| compound | space group | case | theory | remark | result |
|---|---|---|---|---|---|
| C₄H₁₆Ga₂N₂ | P1̄ | - | ML-r2SCAN+rVV10 | - | electron effective mass 0.9 m_e |
| Ta₂Y₁₀Sb₂Te₁₁Se | P2₁/m | - | ML-r2SCAN meta-GGA | - | plasma frequency 1.5 eV |
| amorphous hafnium tantalum silicon oxide (Ta/(Hf+Ta+Si) = 0.22, Si/(Hf+Ta+Si) = 0.19) | - | - | ML-r2SCAN+rVV10 | a learned potential made the glass | formation energy -3.4 eV/atom |
| Pb(001) on ZnO(11−20) (wurtzite structure) | - | - | ML-r2SCAN+rVV10 with HSE06 band edges | - | electron barrier -0.1 eV |
| Ba3IrO6 | R-3 | O migration by the vacancy mechanism, charge: -2, path: the easiest | ML-r2SCAN on a learned potential's paths | - | migration barrier 1.2 eV |
| AlPtNi₂(112) slab | I4̄m2 | - | ML-r2SCAN meta-GGA | - | work function 4.9 eV |
| film of ZrNi₂Ga on diamond (100) | - | - | ML-r2SCAN with HSE06 band edges | this method failed a lab check | electron barrier 4.2 eV |
| MgKPO₄ | Pna2₁ | - | ML-TASK | - | predicted band gap 7.2 eV |
| In₂SrGeO₆ | I4₁/acd | - | ML-HSE06 hybrid DFT | - | predicted band gap 3.4 eV |
| ordered Mg₀.₂₅Zn₀.₇₅O(103) slab | Imma | - | ML-r2SCAN+rVV10 | - | ionization potential 5.1 eV |
| TaScON₂ | C2/m | temperature: 300 | ML-r2SCAN meta-GGA | - | mean lattice thermal conductivity with one isotope of each element at 300 K by the Boltzmann equation in r2SCAN 11 W/(m K) |
| Nb₆Os₇Ag₂Se₃₀ | P3 | - | ML-HSE06 hybrid DFT | - | formation energy -0.6 eV/atom |